## ZrMo2O8(20-1) (C2/c) covered by Ag(111) (Fm-3m)
ML-r2SCAN+rVV10 with HSE06 band edges results
remark: this method failed a lab check
electron barrier: 0.33 eV

## P6/mmm ZrB2(10-11) on R-3 Y6WO12(10-11)
ML-r2SCAN+rVV10 with HSE06 band edges results
remark: this method failed a lab check
electron barrier: 0.54 eV

## Fm-3m Cu(111) on C2/m As2Te3(100)
ML-r2SCAN+rVV10 with HSE06 band edges results
remark: this method failed a lab check
electron barrier: 0.13 eV

## Zr3GeO8(001) (I-42m) covered by TiAl(101) (P4/mmm)
ML-r2SCAN+rVV10 with HSE06 band edges results
remark: this method failed a lab check
electron barrier: 1.19 eV

## Ca3PN(110) (Pm-3m) covered by Sn(101) (I41/amd)
ML-r2SCAN+rVV10 with HSE06 band edges results
remark: this method failed a lab check
electron barrier: 1.19 eV

## ZnS(110) (F-43m) covered by CuAl(11-2) (C2/m)
ML-r2SCAN+rVV10 with HSE06 band edges results
remark: this method failed a lab check
electron barrier: 1.35 eV

## AgIn5Se8(001) (P-42m) covered by LaCuO3(01-12) (R-3c)
ML-r2SCAN+rVV10 with HSE06 band edges results
remark: this method failed a lab check
electron barrier: 0.47 eV

## La2SiO5(010) (P21/c) covered by Al(110) (Fm-3m)
ML-r2SCAN+rVV10 with HSE06 band edges results
remark: this method failed a lab check
electron barrier: 1.77 eV

## AgInTe2(001) (I-42d) covered by Pd2Ge(10-11) (P-62m)
ML-r2SCAN+rVV10 with HSE06 band edges results
remark: this method failed a lab check
electron barrier: 0.45 eV

## ScAlN2(110) (Pmc21) [wurtzite (10-10)] covered by CoSi(111) (P213)
ML-r2SCAN+rVV10 with HSE06 band edges results
remark: this method failed a lab check
electron barrier: 1.86 eV

## Bi12SiO20(110) (I23) covered by FeNi(001) (P4/mmm)
ML-r2SCAN+rVV10 with HSE06 band edges results
remark: this method failed a lab check
electron barrier: 1.24 eV

## MoO3(100) (Pnma) covered by Ag3Sn(001) (Pmmn)
ML-r2SCAN+rVV10 with HSE06 band edges results
remark: this method failed a lab check
electron barrier: 0.25 eV